Surrogate-model predictions

ML-r2SCAN run on Al2O3 [R-3c], -4 state of Ba(Al) diffusing via V(Al), corundum finished: migration barrier = 2.76 eV
ML-predicted HSE06 run on 4H-SiC, Mn_i in charge state +1 finished: activation energy for migration = 3.36 eV